glassy SiSrBaON (30.2 at.% Si, 5.2 at.% Sr, 4.8 at.% Ba, 38.2 at.% O and 21.5 at.% N); ML-r²SCAN+rVV10 (remark: a learned potential made the glass); formation energy: -2.36 eV/atom